Machine-learning estimates, not calculations

[surrogate HSE06] gallium(III) nitride (GaN), Hf_Ga–Hf_Ga pair (remark: shallow levels aren't counted): (2+/1+) charge transition level above the VBM = 2.99 eV